Learned estimates of DFT results for possibly hypothetical materials

ML-r²SCAN+rVV10 shifted to the HSE06 gap run on C2H5N3S2 [P21] finished: Abbe number Vd = 12.6